Values estimated by a neural network for real and hypothetical materials (not simulated directly)

an ML model of a dielectric-dependent hybrid + spin-orbit coupling predicts that LaSc₀.₇₅Y₀.₂₅O₃/BiScO₃, coherently strained to (001)-oriented BaHf₀.₅Sn₀.₅O₃ (remark: this method failed a lab check) has a conduction-band offset (BiScO₃ minus LaSc₀.₇₅Y₀.₂₅O₃) of -2.05 eV.